Formula & Space group & Theory & Remark & Result \\
\hline
Ga2PdSr & Cmcm & ML-DFT-r2SCAN & - & plasma frequency 4.74 eV \\
amorphous W28Sb20As24Te28 & - & ML-r2SCAN+rVV10 & a learned potential made the glass & formation energy 0.06 eV/atom \\